Estimated by a model fitted to DFT

ML-HSE06 predicts that a vacant O site next to interstitial Cu in monoclinic HfO2 (space group P21/c) has a binding energy (positive if they attract) (v_O(0) + Cu_i(+1) → v_O–Cu_i(+1)) of 1.59 eV.